| Formula | Symmetry | Theory | Remark | Predicted band-gap energy [eV] |
|---|---|---|---|---|
| O6PbPd3 | Cmmm, orthorhombic | ML-DFT-HSE06 | - | 0.17 |
| CuFe2KO4 | P-6m2, hexagonal | ML-DFT-HSE06 | - | 1.97 |
| Ga2MgN4Si | Cmc2_1, orthorhombic | ML-DD-r2SCANH with spin-orbit coupling | - | 4.87 |
| O5Ti2Zr | Cmcm, orthorhombic | ML-DD-RSH-CAM with spin-orbit coupling | - | 2.78 |
| K2MgS4Ti | Fddd, orthorhombic | ML-DFT-HSE06 | - | 3.29 |
| BaTaVO6 | P3 | ML-G0W0 with spin-orbit coupling | - | 4.75 |
| Bi2Dy2Na2Se5Te5Y2 | P-1, triclinic | ML-DFT-HSE06 | 4f levels left out | 1.91 |
| C11H21N2O5V | P2_1, monoclinic | ML-DFT-HSE06 | - | 4.24 |
| Nb7O7RhSi6 | I-42m, tetragonal | ML-DFT-HSE06 | - | 0.00 |
| GaHgMnO4Sr | P2_1, monoclinic | ML-G0W0 with spin-orbit coupling | - | 2.58 |
| O5W2 | I4_1/a, tetragonal | ML-DFT-HSE06 | - | 0.50 |
| Br5NaTc | C2/c, monoclinic | ML-DFT-HSE06 | - | 2.03 |
| Rb3(SH)S | P21/c | ML-G0W0 with spin-orbit coupling | - | 4.08 |
| Yb2GaAsSe6 | C2/m | ML-DFT-HSE06 | - | 0.50 |
| Nd3PtPbSe3Cl6F3 | R-3m | ML-DFT-HSE06 | 4f levels left out | 1.99 |
| RbS6Te3 | P-1, triclinic | ML-HSEsol | - | 1.14 |
| AlAs3AuIr2La | P4/nmm, tetragonal | ML-DFT-HSE06 | - | 0.00 |
| HfPt15S16 | Fmm2, orthorhombic | ML-DFT-HSE06 | - | 1.29 |
| Cr2Mn5O18PdSn4 | I4/mmm, tetragonal | ML-DFT-HSE06 | - | 1.95 |
| Bi5CsS8 | F-43m, cubic | ML-DFT-HSE06 | - | 1.92 |
| Br2C6Ni | P4/mmm, tetragonal | ML-DFT-HSE06 | - | 0.80 |
| Cs7AgPb8 | Pa-3 | ML-DFT-HSE06 | - | 1.22 |
| Ca3B4O9 | P21/c | ML-DFT-HSE06 | - | 7.02 |
| C6H10O3 | P6_2, hexagonal | ML-DFT-HSE06 | - | 6.84 |
| Cl8Cs4K3Rb | R3m, rhombohedral | ML-DFT-HSE06 | - | 6.20 |
| Cl2Sr | P-3m1, trigonal | ML-HSE06+D3 | - | 6.66 |
| Cl6InMnTl | P312, trigonal | ML-DFT-HSE06 | - | 3.82 |
| BeGeAsP | I212121 | ML-GW (G0W0@r2SCAN) | - | 1.57 |
| orthorhombic MnS4Sb2 | - | ML-DFT-HSE06 | - | 1.74 |
| Bi2(CN2)3 | R-3c | ML-GW (G0W0@r2SCAN) | - | 3.50 |
| O5Sc2Zn2 | Cc, monoclinic | ML-DFT-HSE06 | - | 4.36 |
| Li2MgO8P2Sr | P-3, trigonal | ML-DFT-HSE06 | - | 7.56 |